Estimated by a model fitted to DFT

surrogate HSE06 run on o-HfO2 [Pca2_1, no. 29], substitutional B impurity at the Hf site paired with the O self-interstitial finished: binding energy (positive if they attract) (B_Hf(-1) + O_i(-2) → B_Hf–O_i(-3)) = 0.6 eV
ML-HSE06 run on wurtzite GaN, substitutional Al impurity at the Ga site paired with a substitutional Y impurity at the Ga site finished: binding energy (positive if they attract) (Fermi level at the conduction band's bottom) = 0.03 eV
ML-estimated HSE06 run on 4H-SiC [P6_3mc, no. 186], substitutional Pt impurity at the Si site paired with the K interstitial finished: binding energy (positive if they attract) (Fermi level at the valence band's top) = 0.03 eV
estimated HSE06 run on α-Al2O3 [R-3c], Mn on Al's site next to Sn on Al's site finished: binding energy (positive if they attract) (Mn_Al(-1) + Sn_Al(-1) → Mn_Al–Sn_Al(-2)) = -0.19 eV
estimated HSE06 run on monoclinic ZrO2 [P2_1/c, no. 14], substitutional P impurity at the O site paired with a Zr vacancy finished: binding energy (positive if they attract) (P_O(+1) + v_Zr(-4) → P_O–v_Zr(-3)) = 2.76 eV